Properties predicted by machine learning for real and hypothetical materials

With ML-r2SCAN+rVV10, we obtain for C₁₂H₁₂N₂O₄ (space group Cc) a ΔE_f of -0.3 eV/atom.
Calculations on Zn2GeTe4 (space group I-42m) with ML-r2SCAN+rVV10 yield a ΔE_f of -0.3 eV/atom.
With ML-r²SCAN, we obtain for Sc₃AgC (space group R3̄c) a ΔE_f of -0.5 eV/atom.
Calculations on In2Sc6Sb (space group P31c) with ML-r²SCAN yield a ΔE_f of -0.5 eV/atom.
With ML-r²SCAN, we obtain for SnPtZn₆ (space group Fmmm) a ΔE_f of -0.1 eV/atom.
With ML-r²SCAN, we obtain for Ca₁₈Hg₃Ir₂Pd₄ (space group Immm) a ΔE_f of -0.5 eV/atom.
Calculations on MgPd₆Pt (space group P4/mmm) with ML-r²SCAN yield a ΔE_f of -0.2 eV/atom.
With ML-r²SCAN, we obtain for V₂RuPt₈ (space group P4/nnc) a ΔE_f of -0.4 eV/atom.
Calculations on MgAuS₂ (space group Cmmm) with ML-r²SCAN yield a ΔE_f of -0.7 eV/atom.
With ML-r2SCAN+U+rVV10, we obtain for In₂V₃Br₈ (space group R3̄m) a ΔE_f of -1.0 eV/atom.
Calculations on Ca2Ni3ZnAl4 (space group R3) with ML-r²SCAN yield a ΔE_f of -0.4 eV/atom.
With ML-r²SCAN, we obtain for Ra₆Ta₄Cd₈Si₃O₃₀ (space group Cmcm) a ΔE_f of -2.6 eV/atom.
With ML-r²SCAN, we obtain for W₂Be₃Si (space group Cmcm) a ΔE_f of -0.2 eV/atom.
Calculations on Pd26IrPt4AuGe30BAs (space group Pm) with ML-r²SCAN yield a ΔE_f of -0.4 eV/atom.
Calculations on RbK₂BiSe₃ (space group P2₁3) with ML-r2SCAN+rVV10 yield a ΔE_f of -1.1 eV/atom.
With ML-r²SCAN, we obtain for Mg₆Mn₆CoMoRhW (space group C2/m) a ΔE_f of 0.0 eV/atom.